Machine-learning estimates for materials that may not exist.

According to ML-r2SCAN, AgTaO3 [Cmcm] has a direction-averaged coefficient of linear thermal expansion (CLTE) at 300 K of 7.8 ×10⁻⁶ K⁻¹. At the ML-r2SCAN level, Al in dilute solid solution in Pd [Fm-3m] shows a ΔH_sol (elemental solute reference) of -2.68 eV.